{"compound": "monoclinic Ca4Al2As2Se3", "space_group": "C2/m, no. 12", "system": "Va_{Se} (q = 0) defect, Se-rich", "method": "ML-r2SCAN", "defect formation energy [eV]": 5.0}
{"compound": "hexagonal CaMg2ZrAu8", "space_group": "P63/mmc, no. 194", "system": "Va_{Ca} (q = 0) defect, Ca-rich", "method": "ML-r2SCAN", "defect formation energy [eV]": 3.0}
{"compound": "InAlSn3N4", "space_group": "P3m1", "system": "neutral N vacancy, N-rich", "method": "ML-r2SCAN", "defect formation energy [eV]": 1.1}
{"compound": "cubic PtMg2", "space_group": "Fm-3m, no. 225", "system": "Va_{Mg} (q = 0) defect, Mg-rich", "method": "ML-r2SCAN", "defect formation energy [eV]": 1.9}
{"compound": "Zn4Ga2O7", "space_group": "P21/c", "system": "neutral O vacancy, O-rich", "method": "ML-r2SCAN", "defect formation energy [eV]": 3.9}
{"compound": "tetragonal SrPt2Zn4", "space_group": "P42/mnm, no. 136", "system": "Va_{Zn} (q = 0) defect, Zn-rich", "method": "ML-PBEsol", "defect formation energy [eV]": 1.3}
{"compound": "monoclinic BiCu4O3", "space_group": "P21/c, no. 14", "system": "Va_{Bi} (q = 0) defect, Bi-rich", "method": "ML-r2SCAN", "defect formation energy [eV]": 1.4}
{"compound": "BeTa3O7", "space_group": "Pnma", "system": "neutral Be vacancy, Be-rich", "method": "ML-r2SCAN+U", "defect formation energy [eV]": 1.7}
{"compound": "tetragonal Hg2InCu3O6", "space_group": "P4/mmm, no. 123", "system": "Va_{O} (q = 0) defect, O-rich", "method": "ML-r2SCAN", "defect formation energy [eV]": 1.9}
{"compound": "tetragonal CaZnSn2P4", "space_group": "I-4, no. 82", "system": "Va_{P} (q = 0) defect, P-rich", "method": "ML-r2SCAN", "defect formation energy [eV]": 1.3}
{"compound": "orthorhombic TiTaAsO6", "space_group": "P212121, no. 19", "system": "Va_{O} (q = 0) defect, O-rich", "method": "ML-r2SCAN+U", "defect formation energy [eV]": 3.9}
{"compound": "monoclinic CuAl2O3(OH)", "space_group": "P21/m, no. 11", "system": "Va_{Cu} (q = 0) defect, Cu-rich", "method": "ML-r2SCAN", "defect formation energy [eV]": 0.6}
{"compound": "Cr3Ta", "space_group": "Pm-3n", "system": "neutral Ta vacancy, Ta-rich", "method": "ML-r2SCAN", "defect formation energy [eV]": 4.1}
{"compound": "tetragonal La2Si2Ti", "space_group": "P4/mbm, no. 127", "system": "Va_{Si} (q = 0) defect, Si-rich", "method": "ML-r2SCAN", "defect formation energy [eV]": 2.4}
{"compound": "tetragonal AgGaZnSnTe4", "space_group": "I-4, no. 82", "system": "Va_{Ga} (q = 0) defect, Ga-rich", "method": "ML-r2SCAN+rVV10", "defect formation energy [eV]": 1.4}
{"compound": "triclinic LiIn5Sb2Te3S", "space_group": "P-1, no. 2", "system": "Va_{Li} (q = 0) defect, Li-rich", "method": "ML-r2SCAN", "defect formation energy [eV]": 2.1}
{"compound": "monoclinic Ba8Bi3SSe2", "space_group": "C2, no. 5", "system": "Va_{Se} (q = 0) defect, Se-rich", "method": "ML-r2SCAN", "defect formation energy [eV]": 4.9}
{"compound": "tetragonal CrGeWO6", "space_group": "P42nm, no. 102", "system": "Va_{O} (q = 0) defect, O-rich", "method": "ML-r2SCAN", "defect formation energy [eV]": 5.1}
{"compound": "MgPtF6", "space_group": "P-1", "system": "neutral Mg vacancy, Mg-rich", "method": "ML-r2SCAN", "defect formation energy [eV]": 11.1}
{"compound": "CaNiAg9Pd", "space_group": "C2221", "system": "neutral Ag vacancy, Ag-rich", "method": "ML-r2SCAN", "defect formation energy [eV]": 0.7}
{"compound": "orthorhombic TiNb4MoRh2", "space_group": "Cmcm, no. 63", "system": "Va_{Ti} (q = 0) defect, Ti-rich", "method": "ML-r2SCAN", "defect formation energy [eV]": 3.1}
{"compound": "orthorhombic TlYSiO4", "space_group": "Pnma, no. 62", "system": "Va_{O} (q = 0) defect, O-rich", "method": "ML-r2SCAN", "defect formation energy [eV]": 5.7}
{"compound": "β-Mn-type Mo3Al2C", "system": "Va_{Al} (q = 0) defect, Al-rich", "method": "ML-r2SCAN", "defect formation energy [eV]": 1.6}
{"compound": "triclinic LiMnO(AsO4)", "space_group": "P-1, no. 2", "system": "Va_{O} (q = 0) defect, O-rich", "method": "ML-r2SCAN+U", "defect formation energy [eV]": 1.7}
{"compound": "cubic Zn4OSe3", "space_group": "P-43m, no. 215", "system": "Va_{O} (q = 0) defect, O-rich", "method": "ML-r2SCAN", "defect formation energy [eV]": 3.8}
{"compound": "Ni5GaZn2", "space_group": "I4/mmm", "system": "neutral Ni vacancy, Ni-rich", "method": "ML-r2SCAN", "defect formation energy [eV]": 0.9}
{"compound": "orthorhombic CeCr6Ge6", "space_group": "Amm2, no. 38", "system": "Va_{Ge} (q = 0) defect, Ge-rich", "method": "ML-r2SCAN", "defect formation energy [eV]": 1.7}
{"compound": "orthorhombic Ba4AuN", "space_group": "Cmcm, no. 63", "system": "Va_{N} (q = 0) defect, N-rich", "method": "ML-r2SCAN", "defect formation energy [eV]": 1.6}
{"compound": "triclinic Ba4Sr12LaAsS16", "space_group": "P-1, no. 2", "system": "Va_{S} (q = 0) defect, S-rich", "method": "ML-r2SCAN+rVV10", "defect formation energy [eV]": 5.3}
{"compound": "Au3Ge", "space_group": "Pm-3m", "system": "neutral Au vacancy, Au-rich", "method": "ML-r2SCAN", "defect formation energy [eV]": 0.0}
{"compound": "monoclinic diarsenic trioxide", "space_group": "P21/c, no. 14", "system": "Va_{As} (q = 0) defect, As-rich", "method": "ML-r2SCAN+rVV10", "defect formation energy [eV]": 3.8}
{"compound": "Sr2Al2S3", "space_group": "Cmmm", "system": "neutral S vacancy, S-rich", "method": "ML-r2SCAN+rVV10", "defect formation energy [eV]": 4.3}